Estimates from a network trained on simulations for real and hypothetical materials (not calculations).

crystal; symmetry; theory; remark; predicted min. direct gap [eV]
SrY₂NiO₅; Immm; ML-GW (G0W0@r2SCAN); -; 3.62
Mn₃Cu₂CoO₆; C2/m; ML-r2SCAN+U; -; 0.81
V₂OF₅; C2; ML-r2SCAN+U; -; 1.18
Sr2WO4S; Aem2; ML-DFT (r2SCAN); -; 2.73
IrMo₃O₁₂; P1; ML-hybrid DFT (HSE06); -; 1.54
SrCa₂IrO₆; P2₁/c; ML-DFT (r2SCAN); -; 0.89
LiSr₃VO₆; R-3c; ML-r2SCAN+U; -; 2.30
SmCd₃P₃; P6₃/mmc; ML-DFT (r2SCAN); 4f levels left out; 1.23
KTi3Si2O(PO4)6; C2/c; ML-r2SCAN+U; -; 0.72
Hf₂TeS₃; C2/m; ML-r2SCAN+rVV10; -; 0.41
Ba₂RaF₈; C2/m; ML-hybrid DFT (HSE06); -; 3.04
La4Te3S4; C2/m; ML-GW (G0W0@r2SCAN); -; 2.88